Estimates, from a fitted model

For each compound: ML-estimated forbidden gap [electron volts]; ML-estimated enthalpy of formation from the elements [eV atom⁻¹]; ML-estimated highest optical mode frequency [wavenumbers]
Gd2W3S12 = 1.9 -1.0 492
Cl4CoGa = 3.2 -1.2 415
Sr1.8Ba1.2PN (Pnma) = 1.3 -1.0 455
TaO3 = 3.8 -2.9 967
Rb1.56Ni0.89Sn7.11O16 = 3.2 -1.9 833
Rb3Ge4BrO12 = 4.3 -1.7 907
Cd1.75Ni0.25HgO3 = 2.0 -1.0 612
Ba5(Ga2O5)2 = 4.1 -2.7 699